Approximate values: calculated results with some random noise added.

Applied to Pt-doped Ni at 550 K, approximate DFT-r2SCAN gives the E_seg at the most stable site as -0.45 eV.
The approximate HSE06 + spin-orbit coupling value of the CBO (AlAs0.875P0.125 − Al0.0625Ga0.9375As) for Al0.0625Ga0.9375As/AlAs0.875P0.125 on GaAs(110) is about -0.16 eV.
Using approximate DFT-r2SCAN, we find that the E(d = 4.61 Å) − E(nearest pair) for q = +1 (lowest found) for substitutional Re on the Mo site adjacent to a S monovacancy (ReMo–VS) in molybdenite (molybdenum disulfide) (P6_3/mmc, #194) is about -0.2 eV.
The entry for La on Al's site next to Zr on Al's site in α-Al2O3 (R-3c) records the approximate DFT-HSE06 binding energy of the complex for (La_Al-Zr_Al)^{•••} from La_Al^{••} + Zr_Al^{•} (positive if bound) as -0.4 eV.
For C on B's site next to O on N's site in h-BN (P63/mmc), the binding energy of the complex for neutral defects (positive if bound) expected from approximate DFT-HSE06 is 2.0 eV.
When Zn on Si's site in diamond cubic Si (Fd-3m) is treated with approximate DFT-HSE06, the (0/1-) defect level above the top of the valence band is 0.85 eV.
For the ΦBn of the Au (001)/Y2SiO5 (−111) interface, approximate r2SCAN+rVV10 with HSE06 band edges yields 3.87 eV.
Checked the approximate DFT-r2SCAN interface segregation energy E_seg with respect to bulk Si for an interfacial B_Ge or B_Si defect in the Si0.5Ge0.5/Si(111) heterostructure (1.95×10¹⁴ per cm²) (remark: the alloy is an ordered stand-in) and got -0.26 eV.
Approximate DFT-r2SCAN | N on O's site next to N on O's site in monoclinic HfO2 (P21/c) | binding energy of the complex for (N_O-N_O)^{•} from N_O′ + N_O^{••} (positive if bound) | 2.39 eV
